Estimated by a model fitted to DFT

With ML-predicted HSE06, we obtain for a complex of P at a site normally held by Hf and substitutional Se on the O site at nearest-neighbour separation in monoclinic HfO2 (remark: shallow levels aren't counted) a location of ε(+5/+3) above the valence band edge of 1.18 eV.